Properties predicted by machine learning (not calculations)

Crystal	Method	Remark	E-modulus [GPa]
amorphous Zr62B33Mo5	ML-r2SCAN	a learned potential made the glass; the modulus is about 15% above a fully relaxed glass's	120
amorphous Ge36Sn8Se56	ML-r2SCAN+rVV10	a learned potential made the glass	24.7
a-Ge–Sb–S (35 at.% Ge, 11 at.% Sb and 54 at.% S)	ML-r2SCAN+rVV10	a learned potential made the glass	27.1
amorphous Si50Fe28Al22 oxide	ML-r2SCAN+rVV10	a learned potential made the glass	74
a-As–S (59 at.% As and 41 at.% S)	ML-r2SCAN+rVV10	a learned potential made the glass	17.3
a-Ge–Si–S (54 at.% Ge, 24 at.% Si and 22 at.% S)	ML-r2SCAN+rVV10	a learned potential made the glass	77
amorphous Si65Cu25B10	ML-r2SCAN	a learned potential made the glass; the modulus is about 15% above a fully relaxed glass's	99
a-La-Y-O-N (cation ratio La:Y = 65:35, N/(N+O) = 0.3)	ML-r2SCAN+rVV10	a learned potential made the glass	76
a-Ge–Si–As (49 at.% Ge, 21 at.% Si and 30 at.% As)	ML-r2SCAN+rVV10	a learned potential made the glass	72
a-SnZnGaO$_x$ (Sn:Zn:Ga = 57:23:20)	ML-r2SCAN+rVV10	a learned potential made the glass	123
a-B$_3$H$_2$ (2.298 g/cm3)	ML-r2SCAN+rVV10	a learned potential made the glass	333
a-SiSrLaO$_x$ (Si:Sr:La = 62:25:13)	ML-r2SCAN+rVV10	a learned potential made the glass	66
a-Si–Sb–Te–Se (47 at.% Si, 12 at.% Sb, 31 at.% Te and 10 at.% Se)	ML-r2SCAN+rVV10	a learned potential made the glass	33.1
a-(HfO2)0.604(Nb2O5)0.145(La2O3)0.113(SiO2)0.138	ML-r2SCAN+rVV10	a learned potential made the glass	104
amorphous Si85B15 oxide	ML-r2SCAN+rVV10	a learned potential made the glass	57
a-HfSiBO$_x$ (Hf:Si:B = 64:26:10)	ML-r2SCAN+rVV10	a learned potential made the glass	110
a-ZrNbScO$_x$ (Zr:Nb:Sc = 55:26:19)	ML-r2SCAN+rVV10	a learned potential made the glass	124
a-Ga–Sn–Si (20 at.% Ga, 9 at.% Sn and 71 at.% Si)	ML-r2SCAN+rVV10	a learned potential made the glass	94
a-SiInZnHfO$_x$ (Si:In:Zn:Hf = 41:29:19:11)	ML-r2SCAN+rVV10	a learned potential made the glass	90
amorphous Si14In16Sb3Te67	ML-r2SCAN+rVV10	a learned potential made the glass	20.3
amorphous Ga36Sb10Te54	ML-r2SCAN+rVV10	a learned potential made the glass	30.5
a-WAlO$_x$ (W:Al = 65:35)	ML-r2SCAN+rVV10	a learned potential made the glass	45.5
a-Si–N–O–H (60 at.% Si, 14 at.% N, 13 at.% O and 13 at.% H, 3.090 g/cm3)	ML-r2SCAN+rVV10	a learned potential made the glass	196
a-Ti–Si (42 at.% Ti and 58 at.% Si, 2.179 g/cm3)	ML-r2SCAN+rVV10	a learned potential made the glass	138